Rough figures, taken from calculations and perturbed at random

silicon, Ga_Si-Na_i complex; approximate HSE06; binding energy (Fermi level at mid-gap) 0.63 eV
monoclinic HfO2, complex of a sulfur atom occupying an oxygen site and a hydrogen atom at an interstitial site; approximate HSE06 (remark: S_O–H_i(+7) is lower with its parts further apart; S_O–H_i(+7) may not be converged; the host may rearrange around S_O(+6); S_O(+6) may not be converged; a level of S_O–H_i may be missing); binding energy (attraction positive) for S_O(+6) + H_i(+1) → S_O–H_i(+7) -0.67 eV